Machine-learning estimates, not calculations

Within surrogate r2SCAN+rVV10, the CuZn(110)/hafnium oxide (001) (baddeleyite structure) interface (remark: this method failed a lab check: a work of adhesion's change between two substrates) is found to have a work of separation of 0.93 J/m².
tungsten carbide (10-11) [P-6m2] on a lutetium monosulfide (100) [Fm-3m] substrate was studied in surrogate r2SCAN+rVV10, where its work of separation equals 2.96 J/m².
titanium trialuminide (001) [I4/mmm] on a CZTS(100) [I-4] substrate was studied in surrogate r2SCAN+rVV10 (remark: this method failed a lab check: work of separation), where its work of separation equals 2.26 J/m².
copper(100) [Fm-3m] on an YbIn(111) [Pm-3m] substrate was studied in surrogate r2SCAN+rVV10, where its work of separation equals 2.54 J/m².
titanium disilicide (001) [Fddd] on a BaAgSb(11-20) [P63/mmc] substrate was studied in surrogate r2SCAN+rVV10 (remark: this method failed a lab check: work of separation), where its work of separation equals 1.4 J/m².
Within surrogate r2SCAN+rVV10, VNi3(101) [I4/mmm] on a lanthanum monoselenide (100) [Fm-3m] substrate is found to have a work of separation of 2.4 J/m².
Within surrogate r2SCAN+rVV10, Pm-3m HoHg(111) on I4/mmm In(101) is found to have a work of separation of 2.04 J/m².
Within surrogate r2SCAN+rVV10, platinum silicide (011) [Pnma] on an iron palladium (101) [P4/mmm] substrate is found to have a work of separation of 2.94 J/m².
Cmcm ZrSi(010) on P4/nmm NaMgAs(101) was studied in surrogate r2SCAN+rVV10 (remark: this method failed a lab check: work of separation), where its work of separation equals 0.74 J/m².
the gold(001)/lanthanum aluminate (11−20) (rhombohedral perovskite structure) interface was studied in surrogate r2SCAN+rVV10 (remark: this method failed a lab check: a work of adhesion's change between two substrates), where its work of separation equals 0.88 J/m².
silver subfluoride (10-10) [P-3m1] on a thallium(0001) [P63/mmc] substrate was studied in surrogate r2SCAN+rVV10, where its work of separation equals 1.18 J/m².
lithium(100) [Im-3m] on a barium metaplumbate (100) [Imma] substrate was studied in surrogate r2SCAN+rVV10 (remark: this method failed a lab check: work of separation), where its work of separation equals 4.43 J/m².
Within surrogate r2SCAN+rVV10, diiron boride (001) [I4/mcm] on a manganese sulfide (100) [Fm-3m] substrate (remark: this method failed a lab check: work of separation) is found to have a work of separation of 2.11 J/m².
Within surrogate r2SCAN+rVV10, Fm-3m HfO2(111) on Pnma Ca2Si(100) is found to have a work of separation of 0.92 J/m².
Within surrogate r2SCAN+rVV10, Ba2NF(10-14) [R-3m] on a tin dioxide (101) [P42/mnm] substrate is found to have a work of separation of 1.45 J/m².
tungsten(110) [Im-3m] on a Nb5B6(010) [Cmmm] substrate was studied in surrogate r2SCAN+rVV10, where its work of separation equals 5.09 J/m².
I41md NbAs(001) on Pm-3m Pd3Sn(100) was studied in surrogate r2SCAN+rVV10, where its work of separation equals 3.82 J/m².
Within surrogate r2SCAN+rVV10, iron monoboride (110) [Pnma] on a SrMg(100) [Pm-3m] substrate is found to have a work of separation of 2.42 J/m².
tungsten(100) [Im-3m] on a terbium(0001) [P63/mmc] substrate was studied in surrogate r2SCAN+rVV10, where its work of separation equals 4.17 J/m².
lutetium titanate (110) [Fd-3m] on a rubidium hexachloroplumbate (110) [Fm-3m] substrate was studied in surrogate r2SCAN+rVV10, where its work of separation equals 0.51 J/m².
ruthenium diarsenide (101) [Pnnm] on a CdZnTe2(001) [P-4m2] [zincblende (100)] substrate was studied in surrogate r2SCAN+rVV10, where its work of separation equals 1.15 J/m².
Within surrogate r2SCAN+rVV10, zinc indium selenide (001) [I-4] on a gallium arsenide (100) [F-43m] substrate is found to have a work of separation of 2.05 J/m².
Within surrogate r2SCAN+rVV10, hafnium ditelluride (0001) [P-3m1] on a calcium sulfide (100) [Fm-3m] substrate (remark: this method failed a lab check: work of separation) is found to have a work of separation of 0.33 J/m².
Within surrogate r2SCAN+rVV10, the cerium(111)/titanium dioxide (101) (anatase structure) interface (remark: this method failed a lab check: a work of adhesion's change between two substrates) is found to have a work of separation of 2.23 J/m².
Within surrogate r2SCAN+rVV10, lithium(110) [Im-3m] on a rubidium tetrafluoroaluminate (001) [P4/mbm] substrate (remark: this method failed a lab check: work of separation) is found to have a work of separation of 0.01 J/m².
cadmium sulfide (111)B [F-43m] on a bismuth trifluoride (101) [Pnma] substrate was studied in surrogate r2SCAN+rVV10, where its work of separation equals 0.61 J/m².
TbZn(110) [Pm-3m] on a CaZn2As2(0001) [P-3m1] substrate was studied in surrogate r2SCAN+rVV10 (remark: this method failed a lab check: work of separation), where its work of separation equals 1.73 J/m².
copper(100) [Fm-3m] on a titanium diselenide (0001) [P-3m1] substrate was studied in surrogate r2SCAN+rVV10, where its work of separation equals 1.36 J/m².
Within surrogate r2SCAN+rVV10, R-3m PdCoO2(01-12) on P4/mmm Sr2Nb5O9(001) is found to have a work of separation of 1.77 J/m².
Within surrogate r2SCAN+rVV10, nickel arsenide (10-11) [P63/mmc] on a Gd3BiO3(20-1) [C2/m] substrate (remark: this method failed a lab check: work of separation) is found to have a work of separation of 2.05 J/m².
Within surrogate r2SCAN+rVV10, Pm-3m AuZn(110) on Pm-3m HfRu(100) is found to have a work of separation of 3.45 J/m².
Within surrogate r2SCAN+rVV10, palladium monogermanide (111) [Pnma] on a nickel(II) sulfide (02-21) [R3m] substrate is found to have a work of separation of 1.66 J/m².